README: all listed values are machine-learned estimates of what the stated method would give and should not be cited as calculations or measurements. Some random noise has been added.

For the Sb-on-C substitution and Mg occupying one Si site side by side in SiC (P63mc), the binding energy (neutral pair relative to its separate neutral parts, positive if bound) expected from estimated HSE06 is about 3.3 eV.
Note on the Li interstitial immediately neighbouring the Sb_Ge substitutional defect in rutile GeO2: pair binding strength (energy by which the neutral pair lies below its separate neutral constituents) with estimated HSE06 is about 0.58 eV.
Evaluating the dopant segregation energy for interstitial Nb at the ScPt3/Si(001) interface (remark: an idealized interface) with estimated r2SCAN gives -2.6 eV.
In the estimated HSE06 description of a single H atom replacing O directly beside the Pd_N substitutional defect in Si2N2O (Cmc21) (remark: all defects neutral), the pair binding energy is about 0.6 eV.
For substitutional As on the Si site at the boundary between Si(110) and a film of Er (remark: an idealized interface), the dopant segregation energy expected from estimated r2SCAN is -1.2 eV.
Evaluating the neutral binding energy (referenced to the two isolated neutral defects, positive if pairing is favoured) for the N_O substitutional defect directly beside Cr at an interstitial site in cuprite Cu2O with estimated HSE06 gives 2.34 eV.
For the interface between TiN(001) and Ti-ended aluminium diboride-type TiB2(0001) containing 9.5 atoms of O per square nanometre (remark: not checked against measurements), estimated r2SCAN gives the relaxed adhesion energy (work per area to split the interface, minimized over which surface keeps the impurity) as about 1.1 J/m2.
The estimated r2SCAN prediction for the segregation energy (final minus initial energy as the dopant leaves the semiconductor interior for the best interface site) of the alpha-FeSi2/Ge(001) interface with the Bi-on-Ge substitution (remark: an idealized interface) is -1.9 eV.
